However they are worded, all statements below give machine-learned estimates of the named method's results, not calculations or measurements. Some random noise has been added.

In the case of an overlayer of Rh(001) on LaPO4(010) with N at a coverage of 0.25 ML at the buried interface (remark: this method failed a lab check: a work of adhesion's change between two substrates), the relaxed separation work from ML-estimated r²SCAN+rVV10 is about 0.7 J m-2.
Here the interface segregation energy for Mg on a host lattice site at the Si(100) face beneath a layer of amorphous SnO2 (remark: an idealized interface; a learned potential made the glass) is given by ML-estimated r2SCAN meta-GGA as -3.93 eV.
ML-estimated r2SCAN meta-GGA predicts the segregation energy per dopant atom for substitutional Mg where NiSi (MnP type) meets Ge(110) (remark: an idealized interface) to be -1.58 eV.
Next is the interface between Ni(111) and ZrN(110) containing Mg at a coverage of 0.12 ML (remark: not checked against measurements), where ML-estimated r2SCAN meta-GGA puts the relaxed work of adhesion at about 3.3 J m-2.
Our ML-estimated HSE06 hybrid DFT estimate of the association energy for neutral pair from neutral constituents (positive means attraction) for the In_Si-Bi_Ge complex in zinc blende GeSi (atomically ordered alloy) is about 1.6 eV.
With the ML-estimated r2SCAN meta-GGA functional, the dopant segregation energy (best interface site relative to the semiconductor interior, negative if the interface is preferred) for an interstitial H atom at an interface site in the Ni/SiGe(110) stack (remark: an idealized interface) works out to about -1.6 eV.
The ML-estimated r2SCAN meta-GGA film-substrate work of separation (including relaxation, with the impurity remaining on the surface where it is more stable) for an overlayer of Bi(0001) on Ti-terminated Ti2AlN(0001) with 6.5e14 atoms/cm² of B at the buried interface (remark: not checked against measurements) is about 1.46 J m-2.
This section concerns Cu(111) in contact with TiSi-terminated Ti5Si3(10-11) across an interface containing Si impurities at 9.8e14 cm⁻² (remark: not checked against measurements), whose work of separation (relaxed separated slabs minus the joined interface, per unit area, with the impurity on its preferred side) in ML-estimated r2SCAN meta-GGA is 2.9 J m-2.
What does ML-estimated r2SCAN meta-GGA give for the interfacial segregation energy of Al substituting for Si at the interface of Ti3Rh5 on Si(110) (remark: an idealized interface)? -1.8 eV.
The value we adopt for the ML-estimated HSE06 hybrid DFT binding energy (positive if bound) for neutral defects of a pair made of titanium on a lattice site and interstitial cobalt in Ge is 1.2 eV.
Within the ML-estimated HSE06 hybrid DFT approximation, the pair binding energy (neutral defects, positive means attraction) for the Bi_Ga–H_P center in GaP (gallium phosphide) takes the value 3.0 eV.
The binding energy of the complex for neutral defects (positive if bound) obtained with ML-estimated HSE06 hybrid DFT for a niobium dopant on a gallium site adjacent to a chlorine interstitial in zincblende GaSb (F4̄3m) is about 2.0 eV.
With ML-estimated HSE06 hybrid DFT, the binding energy of the complex (> 0 is attractive) for neutral pair from neutral constituents for a complex of an oxygen substitutional and an oxygen substitutional in diamond-cubic germanium is 1.3 eV.
The ML-estimated HSE06 hybrid DFT binding energy (positive if they attract) (between neutral defects) for the Co–Cl complex (Co_i–Cl_N) in BN (F-43m) is about 1.2 eV.
We consider H_i-P_Se in zincblende SeZn (F-43m), for which the ML-estimated HSE06 hybrid DFT binding energy of the complex for neutral pair from neutral constituents (energy released on pairing) is about 3.0 eV.
Based on ML-estimated r²SCAN+rVV10, the work of separation after relaxation for YTaO4(010) covered first with B impurities at 4.7e14 cm⁻² and then with Pd(001) (remark: this method failed a lab check: a work of adhesion's change between two substrates) is estimated at about 0.7 J m-2.
Going by ML-estimated r²SCAN+rVV10, the relaxed separation work for Ag(111) on Ta-terminated ε-TaN-type TaN(0001) with 8.6 atoms of B per square nanometre trapped beneath the film (remark: this method has passed no lab check, and failed one on pairs that react) should be 2.2 J m-2.
